# Estimates from a network trained on simulations for known or invented materials (not calculations)

| crystal | space group | theory | me* [mₑ] |
|---|---|---|---|
| C₁₆H₁₈Br₂Cl₂VO₂Cr₄ | #2 | ML-r2SCAN+rVV10 | 17.1 |
| CrPO4·2H2O | P21/c | ML-r2SCAN meta-GGA | 6.7 |
| TlP(BO₃)₂ | #2 | ML-r2SCAN meta-GGA | 1.05 |
| Rb₂LaScPo₃S | #10 | ML-r2SCAN+rVV10 | 0.77 |
| C₁₃H₁₆Se₄O₅ | #12 | ML-r2SCAN+rVV10 | 3.0 |
| Li₄V₂O₈·4H₂O | #14 | ML-r2SCAN meta-GGA | 13.7 |
| K3NaBr4 | Cmmm | ML-r2SCAN+rVV10 | 0.37 |
| K3AgMo2O8 | P-3m1 | ML-r2SCAN meta-GGA | 6.1 |
| SbH₃F₈ | #4 | ML-r2SCAN+rVV10 | 0.98 |
| Ba₈Ti₄B₂O₁₉ | #139 | ML-HSE06 with spin-orbit coupling where it matters, over all directions | 0.78 |
| CdBr₂·2H₂O | #12 | ML-r2SCAN+rVV10 | 0.36 |
| Cd₂(SiO₃)F₂ | #60 | ML-r2SCAN meta-GGA | 0.40 |
| Tl₂GaAsCl₆ | #87 | ML-r2SCAN+rVV10 | 0.44 |
| LiSr₂TaO₆ | #12 | ML-r2SCAN meta-GGA | 1.33 |
| TlSrCl₃ | #63 | ML-r2SCAN+rVV10 | 0.67 |
| Ba₃(C₄O₄)₂(OH)₂ | #4 | ML-r2SCAN+rVV10 | 5.0 |
| Ho2HfSe5 | Pnma | ML-r2SCAN meta-GGA | 0.73 |
| K₂CoSbAsO₇ | #113 | ML-r2SCAN+U | 0.50 |
| TlOsBr6 | C2/c | ML-r2SCAN+rVV10 | 3.3 |
| ordered AcTlSn₀.₅Ge₀.₅S₄ | #38 | ML-r2SCAN meta-GGA | 0.92 |
| ThP₅ | #11 | ML-r2SCAN meta-GGA | 0.48 |
| Ba₃Si₂₁Sn₃N₃₄ | #14 | ML-r2SCAN+rVV10, without spin-orbit coupling, over all directions | 0.72 |
| Cs₃Nb₂Br₉ | #194 | ML-r2SCAN+rVV10 | 10.6 |
| MgCa₇Si₈N₁₆ | #1 | ML-r2SCAN meta-GGA | 1.42 |